# Machine-learning estimates for known or invented materials

Compound	Theory	Remark	Density (d) [g/cm3]
amorphous Se0.39Sb0.36As0.25	ML-r2SCAN+rVV10	a learned potential made the glass	5.3
amorphous Hf0.88La0.07B0.05Ox	ML-r2SCAN+rVV10	a learned potential made the glass	9.0
amorphous Fe0.41Zr0.35Y0.24	ML-r²SCAN	a learned potential made the glass	6.1
amorphous W0.51Co0.29Cu0.2	ML-r²SCAN	a learned potential made the glass	15.1
amorphous Se0.46Ge0.33Sb0.21	ML-r2SCAN+rVV10	a learned potential made the glass	5.0
amorphous Hf71Te17Bi7Ba5 oxide	ML-r2SCAN+rVV10	a learned potential made the glass	8.2
amorphous In0.84Sn0.1Si0.06Ox	ML-r2SCAN+rVV10	a learned potential made the glass	6.6
amorphous silicon yttrium aluminum oxynitride (Si0.57Y0.34Al0.09O1.411N0.249)	ML-r2SCAN+rVV10	a learned potential made the glass	3.6
amorphous Ni75Co18W7	ML-r²SCAN	a learned potential made the glass	10.1
amorphous Zr54Si23Sr15Co8 oxynitride with 22% N	ML-r2SCAN+rVV10	a learned potential made the glass	4.7
amorphous S74Al26 oxynitride with 48% N	ML-r2SCAN+rVV10	a learned potential made the glass	3.1
amorphous Ta0.49Al0.26La0.25Ox	ML-r2SCAN+rVV10	a learned potential made the glass	6.7
amorphous Co78Fe7Zr15	ML-r²SCAN	a learned potential made the glass	8.4
amorphous Te67Nb33 oxide	ML-r2SCAN+rVV10	a learned potential made the glass	5.2
amorphous Lu26Mg27Zr37N10	ML-r²SCAN	a learned potential made the glass	6.6
amorphous Se0.66Ge0.28Te0.06	ML-r2SCAN+rVV10	a learned potential made the glass	4.2